Properties predicted by machine learning for possibly hypothetical materials

Calculations on vanadium oxyphosphate in #62 with ML-r2SCAN+U+rVV10 yield a largest atom-resolved magnetic moment of 0.7 Bohr magnetons.